Estimates, from a fitted model

Columns: ML-estimated Young's modulus [GPa]; ML-estimated formation energy [eV/atom]; ML-estimated highest phonon frequency [meV]
Si3Ga2 | 119 -0.02 51.5
Ti0.8V0.2C | 471 -0.88 85.2
Zn2AsN3 | 219 -0.20 105
Ta7Au6 | 213 -0.16 21.0
Ti0.8Mn0.2 | 125 -0.09 35.3
Er2Rh2C3 (space group C2/m, no. 12) | 166 -0.56 126
CrBrO4 | 25.8 -0.99 118
Ti3Si0.32Ge0.68C2 | 317 -0.90 84.5
Ti4ZrSn4N | 173 -0.77 60.8
SNbFe | 243 -0.73 50.2
AlMn2O8Rb | 43.3 -1.82 119
Si0.1Pb0.9 | 27.0 0.05 19.9
Cr2.3Co0.7Al | 246 -0.18 45.6
Ti3Ta2C3O2 | 351 -1.58 88.5
ErZn3O2 | 141 -1.78 53.3
Zr0.3Ti0.7B2 | 554 -1.08 107